BiO2(100) [C2/c]/Si(100) [Fd-3m] was studied in ML-r2SCAN+rVV10, where its shortest interfacial contact distance equals 1.60 angstrom.
a film of Sb(0001) on C-ended antiperovskite-structured Ti3AlC(111) was studied in ML-r2SCAN+rVV10 (remark: this method failed a lab check), where its work of adhesion (limited to the metal's work of cohesion) equals 0.57 J/m2.
TiNa2Se3 (C2/m, monoclinic) was studied in ML-r2SCAN, where its hole Fröhlich coupling constant equals 1.63.
Within ML-r2SCAN, Pd2AlNb2 (C2/m, monoclinic) is found to have a width of the hyperbolic region of 0.000 eV.